Compound & Space group & Case & Functional & Remark & Result \\
\hline
LiCuTe3Se11 & #194 & - & ML-HSE & - & estimated band gap 0.00 eV \\
Sr impurity in Co at T = 750 K & - & - & ML-r²SCAN & - & free energy of segregation to grain boundaries -1.98 eV \\
Ge17Sb9S44Te30 glass & - & - & ML-r2SCAN+rVV10 & a learned potential made the glass & density 4.10 g/cm³ \\
Ti6Mo13Rh13 & P-6c2 & - & ML-r²SCAN & - & plasma frequency 3.00 eV \\
amorphous Al61B24Si8Zr7 oxynitride with 40% N & - & - & ML-r2SCAN with HSE06's shift & a learned potential made the glass; this method failed a lab check & estimated Tauc gap 4.30 eV \\
(H3O)Br & #160 & - & ML-r2SCAN+rVV10 & - & bulk modulus 13.8 GPa \\
Si0.72B0.22Ca0.06O0.407N0.949 glass & - & - & ML-r²SCAN & a learned potential made the glass & static dielectric constant 7.32 \\
SrSi on Ge(111) & - & - & ML-r²SCAN & - & interface energy -0.11 J/m² \\
LiHo3Ge2O8F2 & #15 & vacant O site, in the growth that favours it most & ML-r2SCAN with HSE06 band edges & further charges may be stable & formation energy with Fermi level in mid gap 1.07 eV \\
MoN-terminated MoN(11−20)/Cr(110) interface & - & - & ML-r2SCAN+rVV10 & this method failed a lab check & work of separation 4.09 J/m² \\
rhodium zirconium telluride (RhZr4Te8) & #164 & - & ML-r²SCAN & - & estimated band gap 0.00 eV \\
PbSbTeSeI & Pnma & (103) surface & ML-r2SCAN+rVV10 & - & surface energy 0.29 J/m2 \\
Ta2W3S6 & P63/mcm & - & ML-r²SCAN & - & estimated band gap 0.00 eV \\
CaSnO3(001) (Pnma) grown on P(010) (Cmce) & - & - & ML-r2SCAN+rVV10 & this method failed a lab check & work of separation 0.50 J/m² \\
Sb13Si8S79 glass & - & - & ML-r2SCAN+D3 & a learned potential made the glass & formation energy -0.15 eV/atom \\
sodium zinc indium oxide (Na3Zn3In4O9) & #10 & - & ML-HSE & - & static permittivity 13.4 \\
MnInAsF6 & #149 & - & ML-r2SCAN+U & without LO-TO splitting & top optical phonon 471 cm-1 \\
amorphous H37Si37N26 at 2.596 g/cm³ & - & - & ML-r2SCAN+rVV10 & a learned potential made the glass & formation energy -0.38 eV/atom \\
(11-20)-oriented Ba2SnSi3O6 surface & #173 & from the bulk band edges & ML-HSE & - & ionization energy 4.01 eV \\
Gd2GaSbW2O13 & #74 & - & ML-r²SCAN & without LO-TO splitting & top optical phonon 911 cm-1 \\
CsU(PO4)2 & #12 & - & ML-r2SCAN+U and HSE06 & - & electronic permittivity 2.74 \\
ZnS(110) (F-43m) grown on Ga2AsP(100) (P-4m2) [zincblende (110)], lattice match 2 & - & - & ML-r2SCAN+rVV10 & this method failed a lab check & work of separation 1.53 J/m² \\
Sr3HfBiC2N5 & P-1 & - & ML-r2SCAN+rVV10 & - & shear modulus 22.7 GPa \\
AlCa–amorphous HfO2 interface & - & - & ML-r²SCAN & a learned potential made the glass; this method failed a lab check & effective work function 3.23 eV \\